Surrogate-model predictions

At the ML-r²SCAN+rVV10 level, MgSb₂O₆(101) on a rhombohedral CuAlO₂(11-20) substrate shows a work of separation of 1.2 J/m^2.
At the ML-r²SCAN+rVV10 level, Zr(10-10) on a Nb₃Sn(100) substrate shows a work of separation of 4.06 J/m^2.
At the ML-r²SCAN+rVV10 level, PdTe(10-10) on a hexagonal NbN(10-10) substrate shows a work of separation of 0.53 J/m^2.
At the ML-r²SCAN+rVV10 level, Y(0001) on WC-ended W2C(110) (ζ-Fe2N structure) (remark: this method has passed no lab check, and failed one on pairs that react) shows a work of separation of 4.05 J/m^2.
At the ML-r²SCAN+rVV10 level, La₂BiO₂(103) on a ZnAs₂(010) substrate (remark: this method failed a lab check: work of separation) shows a work of separation of 0.76 J/m^2.
According to ML-r²SCAN+rVV10, LiZn(100) on a Fe(110) substrate has a work of separation of 2.71 J/m^2.
According to ML-r²SCAN+rVV10, the interface between Li(110) and fluorite-structured ThO₂(111) (remark: this method failed a lab check: a work of adhesion's change between two substrates) has a work of separation of 0.74 J/m^2.
According to ML-r²SCAN+rVV10, RuAl(111) on a Te₂O₅(001) substrate (remark: this method failed a lab check: work of separation) has a work of separation of 2.11 J/m^2.
According to ML-r²SCAN+rVV10, CoGa(111) on a Ho(0001) substrate has a work of separation of 4.1 J/m^2.
According to ML-r²SCAN+rVV10, AlP(110) on a LaCrO₃(100) substrate has a work of separation of 2.3 J/m^2.
At the ML-r²SCAN+rVV10 level, HoTl(111) on a LaMg₂(111) substrate shows a work of separation of 1.88 J/m^2.
At the ML-r²SCAN+rVV10 level, TiSi₂(010) (Fddd) on a CoGe(110) substrate shows a work of separation of 3.62 J/m^2.
According to ML-r²SCAN+rVV10, FeAl₆(100) on a TaAs(001) substrate has a work of separation of 3.93 J/m^2.
According to ML-r²SCAN+rVV10, I4/mmm K2UO4(001) on Fm-3m LiF(100) has a work of separation of 0.33 J/m^2.
According to ML-r²SCAN+rVV10, GaF₃(01-12) on a HfO₂(001) (Pbca) substrate has a work of separation of 1.03 J/m^2.
According to ML-r²SCAN+rVV10, P63/mmc Ru(10-11) on P3121 BeF2(10-10) (remark: this method failed a lab check: work of separation) has a work of separation of 0.63 J/m^2.
According to ML-r²SCAN+rVV10, Bi₂OS₂(001) on a SnTe(100) substrate has a work of separation of 0.36 J/m^2.
According to ML-r²SCAN+rVV10, PdCoO₂(01-12) on a ZnGeP₂(101) substrate (remark: this method failed a lab check: work of separation) has a work of separation of 1.32 J/m^2.
At the ML-r²SCAN+rVV10 level, TiGa₃(001) on a Ba₃GeO(010) substrate (remark: this method failed a lab check: work of separation) shows a work of separation of 1.16 J/m^2.
At the ML-r²SCAN+rVV10 level, Pd₃B(110) on a Rh(100) substrate shows a work of separation of 4.28 J/m^2.
At the ML-r²SCAN+rVV10 level, NbGa₃(001) on a SrTiN₂(001) substrate (remark: this method failed a lab check: work of separation) shows a work of separation of 1.69 J/m^2.
According to ML-r²SCAN+rVV10, Nb₄O₅(100) on a BaS₃(001) substrate (remark: this method failed a lab check: work of separation) has a work of separation of 2.92 J/m^2.
At the ML-r²SCAN+rVV10 level, Ru(0001) on an Ag₂F(10-10) substrate shows a work of separation of 1.93 J/m^2.
At the ML-r²SCAN+rVV10 level, NiGe(001) on an InTaO₄(010) substrate (remark: this method failed a lab check: work of separation) shows a work of separation of 1.19 J/m^2.
At the ML-r²SCAN+rVV10 level, Ga(001) on a Si(111) substrate (remark: this method failed a lab check: work of separation) shows a work of separation of 1.97 J/m^2.
According to ML-r²SCAN+rVV10, I-4 Ni3P(100) on Pm-3m RuAl(110) has a work of separation of 4.08 J/m^2.
According to ML-r²SCAN+rVV10, ScGe(001) on a Sb₂Te(0001) substrate has a work of separation of 0.83 J/m^2.
According to ML-r²SCAN+rVV10, LaSe(100) on a ScPtSb(100) substrate (remark: this method failed a lab check: work of separation) has a work of separation of 1.76 J/m^2.
According to ML-r²SCAN+rVV10, β-Co(100) on a CuAl₂(101) substrate has a work of separation of 3.67 J/m^2.
At the ML-r²SCAN+rVV10 level, P6/mmm BaAg5(11-21) on Fm-3m Cs2SnCl6(100) (remark: this method failed a lab check: work of separation) shows a work of separation of 0.61 J/m^2.
At the ML-r²SCAN+rVV10 level, Ni₂Ge(001) on a Sn(101) substrate shows a work of separation of 2.98 J/m^2.
At the ML-r²SCAN+rVV10 level, the interface between Rh(001) and Li-ended γ-LiAlO2-structured LiAlO₂(101) (remark: this method failed a lab check: a work of adhesion's change between two substrates) shows a work of separation of 0.98 J/m^2.